# Machine-learning estimates for real and hypothetical materials

Calculations on intermetallic NbCoNi (#38) with ML-r²SCAN yield a bulk modulus of 206 GPa.